ML estimates for materials that may not exist (not calculations).

Calculations on triclinic Na$_3$HgF$_7$ (P1) with ML-r2SCAN (remark: without LO-TO splitting) yield a highest-frequency Γ mode without LO–TO splitting of 503 cm⁻¹. Calculations on trigonal Y$_2$Au$_6$Al (P-3m1) with ML-r2SCAN yield a G of 22.2 GPa.